Values estimated by a neural network

Calculations on Nb6C5 on Ge(001) with ML-r2SCAN with HSE06 band edges (remark: this method failed a lab check) yield a φBn of 0.52 eV.
With ML-r2SCAN, we obtain for the Ti-Ta-Mo-Al compound TiTaMoAl (space group P4mm) an estimated band-gap energy of 0.00 eV.
Calculations on LaScNiSnO6 (space group P21/c) (T/K = 300) with ML-r2SCAN+U yield a κ_lat without phonon-isotope scattering of 5.1 W/(m·K).
With ML-r2SCAN+rVV10, we obtain for the (010) face of BiPaS4 (bismuth protactinium sulfide) (space group Pmc21) an E_vac − E_VBM of 6.08 eV.
With ML-r2SCAN, we obtain for the (100) face of Ba-Cu-Cd compound Ba2Cu2Cd (space group P4/mbm) a work function φ of 2.50 eV.
With ML-HSE06, we obtain for amorphous Ge27Sb13Te37Se23 (remark: a learned potential made the glass) an estimated bandgap without tail states of 1.47 eV.
Calculations on MnNiAs2 (manganese nickel arsenide) (space group Pmc21) with ML-r2SCAN yield a Drude plasma frequency of 2.97 eV.
With ML-r2SCAN0, we obtain for Na2LuPdCl6F3 (space group Amm2) (remark: without LO-TO splitting) a highest-frequency Γ mode without LO–TO splitting of 544 cm^-1.
Calculations on Te33.4Sc7.8O18.8N39.9 glass with ML-r2SCAN with HSE06's shift (remark: a learned potential made the glass; this method failed a lab check) yield an estimated Tauc gap of 2.32 eV.
Calculations on the Lu-Mg-Al-Au compound Lu2Mg13Al9Au12 (space group I-4m2) with ML-r2SCAN yield an estimated band-gap energy of 0.00 eV.
With ML-r2SCAN, we obtain for the (10-11) face of La8ZrN6 (lanthanum zirconium nitride) (space group R-3) a work function φ of 2.61 eV.
Calculations on the (10-10) surface of AlVZn2As4O12 (space group P6222) (from the bulk band edges) with ML-HSE06 yield an E_vac − E_VBM of 6.93 eV.
With ML-HSE06, we obtain for a fluorine dopant on an oxygen site in BaAl2O(BO3)2 (space group R32) (remark: further charges may be stable) a trap level Et − Ev (+1/0) of 5.05 eV.
With ML-r2SCAN, we obtain for ScAs on Cd2SeTe(110) an interfacial energy of 0.21 J m-2.
Calculations on the (103) face of Ca-Co-Sn compound CaCo2Sn (space group I4/mmm) with ML-r2SCAN yield a surface energy σ of 0.78 J m-2.
With ML-r2SCAN+rVV10 with HSE06 band edges, we obtain for the Bi(0001)/β-YF3-structured YF3(001) interface a φBn of 4.44 eV.